1. Hf8Mo5As4C2N6 (space group Pm): ML-r2SCAN reflectivity for light of wavelength 633 nm 47.3 %
2. BaGeAu4 (space group F-43m): ML-r2SCAN N(E$_F$) 0.216 per eV per atom
3. BiAs$_3$Se$_6$ (space group P2$_1$/m): ML-r2SCAN r2SCAN gap without SOC 0.65 eV
4. Pr$_4$NS$_3$F$_3$(11$\bar{2}$0) (space group P6$_3$mc): ML-r2SCAN (remark: 4f levels left out) estimated surface bandgap E$_g$ 2.91 eV
5. KHF2 (space group I4/mcm), O on F's site, in the growth that favours it most: ML-r2SCAN with HSE06 band edges (remark: further charges may be stable) E$_f$(q = +1, E$_F$ = E$_{VBM}$) -0.40 eV
6. NbCuZnIn (space group Pmmm): ML-r2SCAN energy width ΔE of the hyperbolic window 0.000 eV
7. W$_4$CoSi (space group P4/nbm): ML-r2SCAN absorptive part of the interband relative permittivity at 1 eV 40.9
8. Y$_6$CrGe$_2$S$_{14}$ (space group P1): ML-r2SCAN band gap pressure coefficient -14 meV/GPa